Estimated by a model fitted to DFT

With estimated r²SCAN+rVV10, we obtain for P6/mmm YCu5(11-21) on Pnma SrCaSi(001) (remark: this method failed a lab check: work of separation) a separation work of 1.7 J/m².

With estimated r²SCAN+rVV10, we obtain for R-3 Mo3Te4(10-11) on Pmmn Cu3Al(001) a separation work of 1.2 J/m².

With estimated r²SCAN+rVV10, we obtain for CoAl(110) on BaO-ended BaZrO3(001) (cubic perovskite structure) (remark: this method failed a lab check: a work of adhesion's change between two substrates) an ideal work of separation (W_sep) of 0.8 J/m².

With estimated r²SCAN+rVV10, we obtain for orthorhombic Ti₆Ge₅(010) on top of cubic SrO(100) (remark: this method failed a lab check: work of separation) a separation work of 1.1 J/m².

With estimated r²SCAN+rVV10, we obtain for hexagonal Co(0001) on top of rhombohedral Bi₂Te₃(0001) (remark: this method failed a lab check: work of separation) a separation work of 1.2 J/m².

Calculations on monoclinic NbSe₃(001) on top of pyrochlore Bi₂Ru₂O₇(110) with estimated r²SCAN+rVV10 yield a separation work of 1 J/m².

Calculations on tetragonal CuMnAs(100) on top of hexagonal Hf(101̄0) with estimated r²SCAN+rVV10 yield a separation work of 3.2 J/m².

With estimated r²SCAN+rVV10, we obtain for α-V₃S(100) on top of hexagonal Hf₅Si₃(101̄0) a separation work of 3.9 J/m².